At the ML-r2SCAN meta-GGA level, a Gd3InS6(110) slab (Ia-3) shows an ionization energy of 5.7 eV.